Predictions of a model fitted to DFT (not simulated directly):

ML-r2SCAN predicts that SnZn₂LiO₄ [I4̄2m] has a formation energy of -1.60 eV/atom. ML-r2SCAN gives FeScY₂₃Si₇ [P1] a formation energy of -0.39 eV/atom. ML-r2SCAN predicts that Ru₅Sc [P6̄2m] has a formation energy of -0.04 eV/atom. ML-r2SCAN+rVV10 predicts that Pt₂Co₂Tb₃La₃ [R3̄] has a formation energy of -0.52 eV/atom. ML-r2SCAN+rVV10 predicts that ZnAg₂SiSe₄ [I222] has a formation energy of -0.41 eV/atom. ML-r2SCAN+rVV10 predicts that TlBS₃ [P2₁/c] has a formation energy of -0.43 eV/atom. ML-r2SCAN gives Pt₃IrAl₂ [Cmmm] a formation energy of -0.82 eV/atom. ML-r2SCAN gives InAu₂Pd₆ [C2/m] a formation energy of -0.25 eV/atom.